## tantalum bismuth oxide (TaBiO4) in P21/c, hydrogen interstitial (H(i))
ML-DD-RSH-CAM results
remark: further charges may be stable
(+/0) donor level above the valence band: 4.1 eV